Surrogate-model predictions

Crystal  Theory  Remark  Work of separation [J/m²]
β-W (110) with a ZrSi2-type HfGe2 (010) overlayer  surrogate r²SCAN+rVV10  -  4.3
I4/mcm Fe2B(001) on Cmmm Ta5B6(010)  surrogate r²SCAN+rVV10  -  7.2
cubic HfO2 (111) with a cubic LaPb3 (111) overlayer  surrogate r²SCAN+rVV10  this method failed a lab check: work of separation  0.8
rhombohedral Ca2PI (0001) with a hexagonal Ho (10-10) overlayer  surrogate r²SCAN+rVV10  this method failed a lab check: work of separation  0.5
I-42m Cu2HgSiTe4(001) on I4/mcm Ba3TiS5(001)  surrogate r²SCAN+rVV10  -  0.7
L12 VRh3 (110) with a hexagonal Ti (0001) overlayer  surrogate r²SCAN+rVV10  -  5.6
orthorhombic TiSi (210) with a tetragonal ZrS (001) overlayer  surrogate r²SCAN+rVV10  -  1.2
orthorhombic NaAlF4 (010) with a cubic DyH2 (110) overlayer  surrogate r²SCAN+rVV10  this method failed a lab check: work of separation  0.8
cubic SnTe (110) with an orthorhombic La3TaO7 (001) overlayer  surrogate r²SCAN+rVV10  -  0.7
rock-salt LiI (110) with a cubic ZrO2 (110) overlayer  surrogate r²SCAN+rVV10  -  0.8
rock-salt KF (100) with a CaCu5-type YCo5 (10-10) overlayer  surrogate r²SCAN+rVV10  this method failed a lab check: work of separation  0.6
Be (0001)/Li2CO3 (001) stack  surrogate r²SCAN+rVV10  this method failed a lab check: a work of adhesion's change between two substrates  0.3